Rough figures, taken from calculations and perturbed at random.

The electron barrier for TiN in contact with ZnO(101̄0) (remark: this method failed its lab check), according to approximate r2SCAN with HSE06 band edges, is about 0.20 eV.
Note on H at an interstitial site complexed with substitutional N on the O site (Hᵢ–N_{O}) in magnesium monoxide: metastable transition level below conduction band (-1/-2) with approximate HSE is 1.87 eV.
The approximate HSE binding energy (positive if they attract) (between neutral defects) for F at an interstitial site complexed with a substitutional Zn impurity (Fᵢ–Zn_{Si}) in elemental silicon is 2.2 eV.
The activation energy of diffusion that approximate r²SCAN assigns to vacancy-mediated Sn diffusion on the Ta sublattice in bcc elemental tantalum is 3.6 eV.
What does approximate r²SCAN give for the segregation energy (from the interior of Ge) of substitutional Mg on the Ge site at the GaAs/Ge(110) interface (1.46 x 10^14 cm^-2)? about -0.40 eV.
The value we adopt for the approximate r2SCAN (VASP, relaxed) shift of the electron barrier of substitutional As on Si site 1 (1 Co and 3 Si neighbors) in layer 1 of the a-Co₀.₅₀Si₀.₅₀/Si interface (sample 2) is -0.16 eV.
Note that the approximate r²SCAN vacancy formation energy for vacancy-mediated Sn diffusion on the Ni sublattice in nickel is about 1.62 eV.
The value we adopt for the approximate HSE binding energy (positive if they attract) (Nb_Sn(+1) + Zn_Sn(-1) → Nb_Sn–Zn_Sn(0)) of substitutional Zn on the Sn site complexed with substitutional Nb on the Sn site (Zn_{Sn}–Nb_{Sn}) in rutile tin(IV) oxide is about 1.19 eV.
Evaluating the electron barrier from the first layer into the second for the interface of Ba₀.₅Sr₀.₅HfO₃ with LaAl₀.₂₅Lu₀.₇₅O₃, (001) orientation, at the in-plane lattice constant of Ba₀.₅Sr₀.₅HfO₃ (remark: this method failed a lab check: barrier for electrons) with approximate dielectric-dependent hybrid with spin–orbit coupling gives about 1.26 eV.
Estimated vacancy formation energy for vacancy-mediated Mo diffusion on the W sublattice in wolfram (approximate r²SCAN): about 3.67 eV.
For S substituting for As or P at the In₀.₅Ga₀.₅As/InP(001) interface (1.43 x 10^14 cm^-2), the segregation energy (from the interior of InP) at the approximate r²SCAN level of theory is 0.0 eV.
Approximate r2SCAN (VASP, relaxed, spin orbit: False) | In in a film-side void at the interface of amorphous Ti₀.₅₀(Si,Ge)0.50 on Si₀.₅Ge₀.₅ (sample 15, site 2, coordinated by 3 Ge and 4 Si) | segregation energy from the bulk | about -1.02 eV
System: the MgB₄(101)/NaF(100) interface; functional: approximate r2SCAN+rVV10 with HSE06 band edges; conduction offset (film less substrate): about 0.52 eV.
Evaluating the metastable transition level below conduction band (-1/-2) for substitutional N on the Te site complexed with substitutional Cl on the Te site (N_{Te}–Cl_{Te}) in zinc telluride (remark: the host may rearrange around Cl_Te–N_Te(-2)) with approximate HSE gives about 0.04 eV.
With approximate r²SCAN, the energy relative to the main interface site (in place of Ga, in the interior of GaAs) for Cd substituting for Al or Ga at the AlAs/GaAs(001) interface (1.56 x 10^14 cm^-2) is about 0.0 eV.
